Machine-learning estimates for possibly hypothetical materials:

ML-r2SCAN with hybrid band edges predicts that the a-TiZrO₄/SiGe interface (remark: a learned potential made the glass; this method failed a lab check) has an electron barrier of 0.82 eV.
ML-r2SCAN gives the (1 1 0) Ti₂Si surface (I4/mcm) a surface energy of 2.62 J/m2.
ML-r2SCAN predicts that an YNi contact to c-BN(110) has an interface energy of 2.66 J/m².
ML-r2SCAN predicts that GaRhS (P2₁3) (temperature: 300 K) has an isotopically pure lattice thermal conductivity of 10.7 W/(m K).
ML-r2SCAN predicts that amorphous SiO2/HfO2 with an oxide layer of 50% Ta and 50% Ba (remark: a learned potential made the glass; this method failed a lab check; the HfO2 is largely crystalline) has a threshold shift of -0.800 V.
an ML model of a dielectric-dependent hybrid with spin–orbit coupling gives β-In₀.₅Al₁.₅O₃/β-Ga₂O₃, pseudomorphic on β-Al₀.₇₅Ga₁.₂₅O₃(2̄01) (remark: this method failed a lab check) an electron barrier from the first layer into the second of -0.95 eV.
ML-r2SCAN+U+rVV10 predicts that Ba₄CdSnRuTiS₁₂ (Pmmn) has a bulk modulus of 49.4 GPa.
ML-r2SCAN+rVV10 with HSE06 band edges predicts that Fd-3m La2Sn2O7(100) on F-43m BN(110) has a valence offset (film less substrate) of -0.88 eV.